Neural-network predictions for known or invented materials (not simulated directly):

With ML-r²SCAN with hybrid band edges, we obtain for the interface between amorphous Ti0.8Ta0.2O1.8N0.2 and GaN (remark: a learned potential made the glass; this method failed a lab check) an electron barrier of 0.53 eV.
With ML-r²SCAN with hybrid band edges, we obtain for amorphous Mg0.9Hf0.1O1.1 on GaN (remark: a learned potential made the glass; this method failed a lab check) an electron barrier of 1.07 eV.
Calculations on the interface between amorphous In0.9Mg0.1O1.45 and GaN with ML-r²SCAN with hybrid band edges (remark: a learned potential made the glass; this method failed a lab check) yield an electron barrier of -1.57 eV.
Calculations on amorphous Hf0.8Ta0.2O2.1 on Si with ML-r²SCAN with hybrid band edges (remark: a learned potential made the glass; this method failed a lab check) yield an electron barrier of 1.24 eV.